{"compound": "N6H2F3OTl", "space_group": "C2/c", "system": "(10-1) surface", "method": "ML-r2SCAN+rVV10", "surface energy per unit area [J m-2]": 0.26}
{"compound": "Sb₀.₁₂B₀.₁₄Te₀.₃₈Se₀.₃₆ glass", "method": "ML-r2SCAN+rVV10", "remark": "a learned potential made the glass", "energy of formation ΔEf [eV atom⁻¹]": -0.11}
{"compound": "Ba₀.₅Sr₀.₅TiO₃/KNbO₃, (001) orientation, at the in-plane lattice constant of SrZrO₃", "method": "an ML model of a dielectric-dependent hybrid + SOC", "remark": "this method failed a lab check", "ΔEv (Ba₀.₅Sr₀.₅TiO₃ relative to KNbO₃) [eV]": 0.12}
{"compound": "Ru5Mn6", "space_group": "Fdd2", "method": "ML-r²SCAN", "plasma frequency ωp [eV]": 2.16}
{"compound": "Bi₀.₄₉Te₀.₄₆Si₀.₀₅O₁.₇₅₅ glass", "method": "ML-r2SCAN with HSE06's shift", "remark": "a learned potential made the glass; this method failed a lab check", "estimated optical gap E_opt from Tauc extrapolation [eV]": 3.54}
{"compound": "AgBa₄Ca₂Hf₈NdO₂₄", "space_group": "Pmm2, No. 25", "system": "calcium on the barium site (CaBa)", "method": "ML-r2SCAN with HSE06 band edges", "remark": "further charges may be stable; 4f levels left out", "(+1/0) thermodynamic transition level above the valence band edge [eV]": 0.72}
{"compound": "Ta₀.₈Nb₀.₂O₂.₅ glass", "method": "ML-r2SCAN+rVV10", "remark": "a learned potential made the glass", "gravimetric density [g/cm^3]": 6.77}
{"compound": "F₇Rb₃Si", "space_group": "P4/mbm, No. 127", "method": "ML-r²SCAN", "remark": "without LO-TO splitting", "highest phonon wavenumber at q = 0 (without LO–TO splitting) [1/cm]": 757}